Machine-learning estimates, not calculations

ML-r2SCAN+rVV10 gives the La(111)–Ga-terminated Ti<sub>2</sub>GaC(0001) interface (remark: this method has passed no lab check, and failed one on pairs that react) an ideal work of separation of 2.72 J m-2.
ML-r2SCAN+rVV10 gives W(111) [Im-3m] on top of cubic Mo(100) an ideal work of separation of 5.73 J m-2.
ML-r2SCAN+rVV10 gives cubic KCl(110) on top of cubic GaSb(110) an ideal work of separation of 0.45 J m-2.
ML-r2SCAN+rVV10 gives the CuPd(110)–tungsten carbide-type TaN(10−10) interface (remark: this method has passed no lab check, and failed one on pairs that react) an ideal work of separation of 2.13 J m-2.
ML-r2SCAN+rVV10 gives orthorhombic AuSn<sub>4</sub>(010) on top of cubic HfC(100) an ideal work of separation of 1.66 J m-2.
ML-r2SCAN+rVV10 gives orthorhombic IrGe(011) on top of cubic HoHg(100) an ideal work of separation of 3.56 J m-2.
ML-r2SCAN+rVV10 gives R-3m Ti8C5(0001) on P6/mmm ScB2(0001) an ideal work of separation of 8.41 J m-2.
ML-r2SCAN+rVV10 predicts that the Ba(110)–Mo<sub>2</sub>C(101) interface (remark: this method has passed no lab check, and failed one on pairs that react) has an ideal work of separation of 2.14 J m-2.
ML-r2SCAN+rVV10 predicts that tetragonal TaO<sub>2</sub>(110) on top of monoclinic Pt<sub>3</sub>Si(110) has an ideal work of separation of 1.89 J m-2.
ML-r2SCAN+rVV10 predicts that tetragonal CoPt(001) on top of tetragonal CoSn<sub>2</sub>(110) has an ideal work of separation of 3.18 J m-2.
ML-r2SCAN+rVV10 gives Fm-3m Pt(111) on I4/mcm Mo5Si3(100) an ideal work of separation of 4.91 J m-2.
ML-r2SCAN+rVV10 predicts that Fm-3m TiC(100) on Cmcm ScGe2(010) has an ideal work of separation of 2.05 J m-2.
ML-r2SCAN+rVV10 gives tetragonal Ta<sub>2</sub>Si(101) on top of rhombohedral Pd<sub>20</sub>Te<sub>7</sub>(01-12) an ideal work of separation of 3.61 J m-2.
ML-r2SCAN+rVV10 gives hexagonal LaZn<sub>5</sub>(0001) on top of cubic TiIr<sub>3</sub>(100) an ideal work of separation of 4.55 J m-2.
ML-r2SCAN+rVV10 gives tetragonal NbGa<sub>3</sub>(112) on top of cubic TmN(100) (remark: this method failed a lab check: work of separation) an ideal work of separation of 1.67 J m-2.
ML-r2SCAN+rVV10 gives cubic ThRh<sub>3</sub>(100) on top of cubic InP(110) (remark: this method failed a lab check: work of separation) an ideal work of separation of 3.97 J m-2.